What's the ML-estimated Young's modulus of Al0.12ZnGa1.88O4? It's 220 GPa.
As discussed, the ML-estimated Young's modulus of Ga3OsY10 is 94 GPa.
Likewise, Cr2As0.2P0.8 possesses an ML-estimated Young's modulus of 260 GPa.
Bear in mind that Ti0.65Ta0.11V0.24N0.2C0.8 has an ML-estimated tensile modulus of 468 GPa.
Re: ML-estimated Young's modulus of La0.33NbHo2.67O7
It's 190 GPa.
Panel (b): Ti0.59V0.41C, room-temperature ML-estimated Young's modulus 480 gigapascals.
This thesis concerns VGaO4, which has an ML-estimated Young's modulus of 140 gigapascals.